A fitted model's guesses for materials that may not exist.

## Ca4 O1 Sb2 in No. 139, Bi_Ca, in the growth that favours it most
ML-r2SCAN+rVV10 with HSE06 band edges results
remark: further charges may be stable
energy of defect formation with the Fermi level at the gap centre: 2.00 eV

## Ag2 S4 Sb1 Tl1 in No. 40
ML-DD-r2SCANH with spin-orbit coupling results
predicted bandgap energy: 2.23 eV

## barium monosilicide on boron phosphide (001)
ML-r2SCAN with HSE06 band edges results
remark: this method failed a lab check
electron injection barrier: 1.02 eV

## Bi3AuO6 in P-1, neutral O vacancy, O-rich
ML-r2SCANh results
defect formation enthalpy ΔH_f: 1.69 eV